Estimates for ideal, clean interfaces

{"compound": "Fd-3m LaMg2(111) on I-42d AgInSe2(103)", "method": "surrogate r2SCAN+rVV10", "remark": "this method failed a lab check: work of separation", "work of separation [J/m²]": 2.3}
{"compound": "P-3m1 Ti2O(10-10) on P-3m1 HfSe2(0001)", "method": "surrogate r2SCAN+rVV10", "remark": "this method failed a lab check: work of separation", "work of separation [J/m²]": 1.9}
{"compound": "barium(110) on a rock salt-type hafnium carbide (110) substrate", "method": "surrogate r2SCAN+rVV10", "remark": "this method has passed no lab check, and failed one on pairs that react", "work of separation [J/m²]": 2.3}
{"compound": "chromium(110) on a molybdenum disilicide-type tungsten disilicide (110) substrate", "method": "surrogate r2SCAN+rVV10", "remark": "this method has passed no lab check, and failed one on pairs that react", "work of separation [J/m²]": 4.6}